Formula & Symmetry & Method & G [GPa] \\
\hline
barium copper antimonide Ba$_{3}$Cu$_{4}$Sb$_{4}$ & C2/m & ML-r2SCAN+rVV10 & 31.8 \\
As4P2S15 & Fdd2 & ML-r2SCAN+rVV10 & 6.1 \\
potassium manganese molybdenum fluoride KMnMoF$_{11}$ & P2$_{1}$ & ML-r2SCAN+U & 9.1 \\
bismuth scandium gallium sulfide BiScGa$_{2}$S$_{6}$ & P2$_{1}$/m & ML-r2SCAN+rVV10 & 21.4 \\